Machine-learning estimates, not calculations

monoclinic HfO2 (P21/c), Sc at a site normally held by Hf and one B atom in place of a host Hf atom on neighbouring sites; surrogate HSE06 (remark: shallow levels aren't counted); (0/-2) level measured from the valence band maximum: 1.33 eV
4H-SiC, vanadium substitutional on Si paired with an In substitutional on Si; estimated HSE06 (remark: shallow levels aren't counted); E(0/−) - E_VBM: 1.59 eV
Hf0.5Zr0.5O2 in hafnia's polar orthorhombic form, with Hf and Zr in alternate (001) planes, Mg_Zr-N_O complex; ML-estimated HSE06 (remark: shallow levels aren't counted); location of ε(+3/+2) above the valence band edge: 1.5 eV